Estimated by a model fitted to DFT

formula  functional  remark  interfacial work of separation [J/m²]
TaSb2 (001) (C2/m)/ZrTe (11-20) (P-6m2) junction  ML-predicted r2SCAN+rVV10  -  2.08
Fm-3m Cu(110) on Fm-3m Rb2S(111)  ML-predicted r2SCAN+rVV10  this method failed a lab check: work of separation  0.5
LaRu2 (111) (Fd-3m)/NdGaO3 (110) (Pnma) junction  ML-predicted r2SCAN+rVV10  this method failed a lab check: work of separation  2.22
Ti3AlN (110) (Pm-3m)/BaTiO3 (100) (P4mm) junction  ML-predicted r2SCAN+rVV10  this method failed a lab check: work of separation  3.6
ZnAl2Te4 (100) (I-4)/CdGeAs2 (100) (I-42d) junction  ML-predicted r2SCAN+rVV10  -  1.34
GeF2 (011) (P212121)/CaZn2P2 (10-11) (P-3m1) junction  ML-predicted r2SCAN+rVV10  -  0.49
Pd (110) (Fm-3m)/ZrMo2 (110) (Fd-3m) junction  ML-predicted r2SCAN+rVV10  -  5.44
Y2C3 (110) (I-43d)/V3S (110) (I-42m) junction  ML-predicted r2SCAN+rVV10  -  2.62
I4/mcm Zr2Ni(110) on Pm-3m HoTl(111)  ML-predicted r2SCAN+rVV10  -  3.12
Fe (110) (Im-3m)/Pd3Sn (110) (Pm-3m) junction  ML-predicted r2SCAN+rVV10  -  3.72
Cr(110) on BaF2(111) (fluorite structure)  ML-predicted r2SCAN+rVV10  this method failed a lab check: a work of adhesion's change between two substrates  0.67
V (110)/HfO2 (111) (baddeleyite type) stack  ML-predicted r2SCAN+rVV10  this method failed a lab check: a work of adhesion's change between two substrates  2.44
Ba3Nb2O8 (0001) (R-3m)/AcOBr (001) (P4/nmm) junction  ML-predicted r2SCAN+rVV10  -  0.15
Y5Ge3 (10-10) (P63/mcm)/SrMg (100) (Pm-3m) junction  ML-predicted r2SCAN+rVV10  -  1.76
Ho (10-11) (P63/mmc)/NaAlF4 (010) (Cmcm) junction  ML-predicted r2SCAN+rVV10  this method failed a lab check: work of separation  0.52
Y6WO12 (01-12) (R-3)/Na2O (110) (Fm-3m) junction  ML-predicted r2SCAN+rVV10  -  1.62
Zr5Al3C (10-10) (P63/mcm)/UO3 (110) (Pm-3m) junction  ML-predicted r2SCAN+rVV10  this method failed a lab check: work of separation  2.64
Pmmn Cu3Ge(001) on P63mc CdBr2(0001)  ML-predicted r2SCAN+rVV10  this method failed a lab check: work of separation  0.29
ScSb (100) (Fm-3m)/NiAs (10-10) (P63/mmc) junction  ML-predicted r2SCAN+rVV10  -  0.99
Co2Si (001) (Pnma)/LaN (100) (Fm-3m) junction  ML-predicted r2SCAN+rVV10  this method failed a lab check: work of separation  2.74
Ag (111) (Fm-3m)/UO3 (100) (Pm-3m) junction  ML-predicted r2SCAN+rVV10  this method failed a lab check: work of separation  0.75
Dy (0001) (P63/mmc)/Hf (10-10) (P63/mmc) junction  ML-predicted r2SCAN+rVV10  -  2.93
PrScO3 (101) (Pnma)/MgS (100) (Fm-3m) junction  ML-predicted r2SCAN+rVV10  -  1.13
I41md NbP(101) on Im-3m W(100)  ML-predicted r2SCAN+rVV10  -  4.98
Co (0001) (P63/mmc)/LiBr (100) (Fm-3m) junction  ML-predicted r2SCAN+rVV10  this method failed a lab check: work of separation  0.39
NbN (10-10) (P-6m2)/MgMoN2 (10-12) (P63/mmc) junction  ML-predicted r2SCAN+rVV10  this method failed a lab check: work of separation  2
Ru (0001) (P63/mmc)/TiSb2 (101) (I4/mcm) junction  ML-predicted r2SCAN+rVV10  -  3.3
P63/mmc CuS(0001) on Fm-3m LiBr(100)  ML-predicted r2SCAN+rVV10  this method failed a lab check: work of separation  0.4
P63/mmc Re(0001) on Immm Na2PtO2(011)  ML-predicted r2SCAN+rVV10  this method failed a lab check: work of separation  0.76
LaRh (001) (Cmcm)/CoAl (100) (Pm-3m) junction  ML-predicted r2SCAN+rVV10  -  3.76
Sc3InN (110) (Pm-3m)/Pd2Si (11-21) (P-62m) junction  ML-predicted r2SCAN+rVV10  -  2.68
MgWO4 (010) (P2/c)/SrNiF6 (10-10) (R-3m) junction  ML-predicted r2SCAN+rVV10  -  0.54